1. amorphous In82Fe18 oxide: ML-r²SCAN+rVV10 (remark: a learned potential made the glass) modulus of elasticity 108 GPa
2. amorphous SiO2/HfO2 stack with an oxide layer whose cations are 50% holmium and 50% tantalum: ML-DFT-r2SCAN (remark: a learned potential made the glass; this method failed a lab check; the HfO2 is largely crystalline) ΔVT -0.15 V